Surrogate-model predictions

Task: estimate the ML-estimated HSE06 result for As on Hf's site next to Si on Hf's site in monoclinic HfO2 (space group P21/c).
Answer: binding energy (positive if they attract) (As_Hf(-3) + Si_Hf(-2) → As_Hf–Si_Hf(-5)) -0.41 eV

Task: estimate the surrogate HSE06 result for the Pt_Si–N_C complex in 4H-SiC.
Answer: binding energy (positive if they attract) (Fermi level at mid-gap) 1.23 eV